Formula  Method  Remark  Work of separation [J/m2]
rhombohedral NaYS2 (0001) on hexagonal WN (0001)  ML-r2SCAN+rVV10  this method failed a lab check  0.6
tetragonal RuIn3 (100) on hexagonal NbSi2 (10-10)  ML-r2SCAN+rVV10  this method failed a lab check  2.7
orthorhombic Na2PtO2 (010) on cubic GeTe (111)  ML-r2SCAN+rVV10  this method failed a lab check  0.7
tetragonal Ba2Nb5O9 (001) on tetragonal CdZnTe2 (100) [zincblende (110)]  ML-r2SCAN+rVV10  this method failed a lab check  0.6